Machine-learning estimates, not calculations

beta-carborundum, Co substitutional on Si neighboring a La substitutional on C by ML-HSE06 => association energy (neutral defects, > 0 is attractive) 2.04 eV
ferroelectric orthorhombic hafnium(IV) oxide, missing Hf atom neighboring an interstitial Li atom by surrogate HSE06 => association energy ((v_Hf-Li_i)^{-3} formed from v_Hf^{-4} + Li_i^{+1}, > 0 is attractive) 3 eV
monoclinic ZrO2 (P21/c), Sr on Zr's site next to interstitial C by ML-HSE06 => association energy (neutral defects, > 0 is attractive) 4.51 eV
theta-aluminum(III) oxide, Be substitutional on Al neighboring a Si substitutional on Al by estimated HSE06 => association energy (neutral defects, > 0 is attractive) 5.75 eV
diamond cubic Si (Fd-3m), interstitial Li next to interstitial Si by estimated HSE06 => association energy ((Li_i-Si_i)^{+3} formed from Li_i^{+1} + Si_i^{+2}, > 0 is attractive) -0.4 eV